Estimates from a network trained on simulations for known or invented materials.

We ran ML-HSE06+SOC on the In0.125Ga0.875As0.125Sb0.875/MgSe heterojunction on a (001) GaSb substrate (remark: this method failed a lab check) and found that its VBM of In0.125Ga0.875As0.125Sb0.875 relative to MgSe is 2.3 eV. When In0.9375Ga0.0625As0.0625P0.9375/In0.375Al0.25Ga0.375As on In0.375Al0.625As(001) is calculated with ML-HSE06+SOC (remark: this method failed a lab check), the VBM of In0.9375Ga0.0625As0.0625P0.9375 relative to In0.375Al0.25Ga0.375As is -0.3 eV. When the Ga0.625Al0.375As/Mg0.0625Zn0.9375Te heterojunction on a (110) GaAs substrate is calculated with ML-HSE06+SOC (remark: this method failed a lab check), the VBM of Al0.375Ga0.625As relative to Zn0.9375Mg0.0625Te is -0.5 eV. When In0.3125Ga0.6875As0.75Sb0.25/InP on InAs(001) is calculated with ML-HSE06+SOC (remark: this method failed a lab check), the VBM of In0.3125Ga0.6875As0.75Sb0.25 relative to InP is 0.6 eV. We ran ML-HSE06+SOC on the GaP0.3125As0.6875/Zn0.5Hg0.5S heterojunction on a (110) Ge substrate (remark: this method failed a lab check) and found that its VBM of GaAs0.6875P0.3125 relative to Hg0.5Zn0.5S is 0.9 eV. When the InAs/GaSb0.3125As0.6875 heterojunction on a (001) GaSb substrate is calculated with ML-HSE06+SOC (remark: this method failed a lab check), the VBM of InAs relative to GaAs0.6875Sb0.3125 is -0.4 eV. When the AlSb0.875As0.125/Ga0.4375Al0.5625Sb heterojunction on a (110) GaSb substrate is calculated with ML-HSE06+SOC (remark: this method failed a lab check), the VBM of AlAs0.125Sb0.875 relative to Al0.5625Ga0.4375Sb is -0.3 eV. We ran ML-HSE06+SOC on the Ge0.09375Si0.90625/Sn0.0625Si0.9375 heterojunction on a (001) Si0.5Ge0.5 substrate (remark: this method failed a lab check) and found that its VBM of Si0.90625Ge0.09375 relative to Si0.9375Sn0.0625 is 0.0 eV.